# Output of a DFT surrogate for known or invented materials (not simulated directly)

Calculations on InNi2U2 (R3m, rhombohedral) with ML-DFT-r2SCAN yield a room-temperature resistivity of 138 uOhm cm.
Calculations on the KTaO3/NaTaO3 interface, coherently strained to (001)-oriented KTaO3 with an ML model of a dielectric-dependent hybrid+SOC (remark: this method failed a lab check) yield a valence band offset (first layer relative to the second layer) of -0.02 eV.